ML estimates.

We ran ML-r2SCAN meta-GGA on PbPtSn (No. 180) and found that its bulk elastic modulus is 93 GPa.